The following values are all machine-learning estimates of the named functional's results, rather than calculations or measurements. Some random noise has been added.

The ML-predicted r2SCAN+rVV10 data give the work of adhesion (energy per area to part the interface into relaxed surfaces, leaving the impurity where the energy is lower) for an overlayer of Ru(0001) on rock salt-type NbC(001) with 1.1e15 Cl atoms per square centimetre at the buried interface (remark: this method has passed no lab check, and failed one on pairs that react) as 1.2 J/m2.
According to ML-predicted r2SCAN, the relaxed work of separation (impurity left on the energetically preferred surface) for Sb(0001)/V-terminated cubic perovskite-type SrVO3(001) with N at 2.9 atoms per nm² between film and substrate (remark: not checked against measurements) equals 0.69 J/m2.
For the work of separation (relaxed, with the impurity staying on whichever surface gives the lower energy) of the Ir(111)-on-wolframite-type MgWO4(010) interface carrying an amount of N equivalent to 0.15 ML (remark: this method failed a lab check: a work of adhesion's change between two substrates), ML-predicted r2SCAN+rVV10 yields 0.6 J/m2.
For Cr(110) on rock salt-type VC(110) with Al at 0.42 monolayer coverage trapped beneath the film (remark: not checked against measurements), we find the ML-predicted r2SCAN relaxed separation energy per unit area to be 3.37 J/m2.
The ML-predicted r2SCAN value of the work of adhesion (energy per area to part the interface into relaxed surfaces, leaving the impurity where the energy is lower) for Al3Sc(111) on Sn-terminated 211 MAX-type Zr2SnC(0001) with 7.1e14 atoms/cm² of B where the two meet (remark: not checked against measurements) is about 1.5 J/m2.
Property: film-substrate work of separation (including relaxation, with the impurity remaining on the surface where it is more stable); system: the Nb(110)/rock salt-type LiF(110) interface with 7.5 C atoms per square nanometre (remark: not checked against measurements); ML-predicted r2SCAN value: 1.0 J/m2.
The work of separation obtained with ML-predicted r2SCAN+rVV10 for Pd(001)/Si3N4(0001) (β-silicon nitride type) with 5.3e14 atoms/cm² of S between film and substrate (remark: this method failed its lab check) is 0.7 J/m2.
The ML-predicted r2SCAN prediction for the relaxed separation energy per unit area of the Cd(0001)/rock salt-type CaO(110) interface with Cl at 1/3 monolayer coverage (remark: not checked against measurements) is about 1.4 J/m2.
In this work, the work of adhesion (energy per area to part the interface into relaxed surfaces, leaving the impurity where the energy is lower) for an overlayer of Ag(111) on rock salt-type VN(001) with H at a coverage of 0.42 ML at the buried interface (remark: not checked against measurements) at the ML-predicted r2SCAN level is about 0.9 J/m2.
The ML-predicted r2SCAN data give the work of separation after relaxation for an interface holding 8.7 atoms of C per square nanometre between Cu(001) and litharge-type SnO(001) (remark: not checked against measurements) as about 0.0 J/m2.
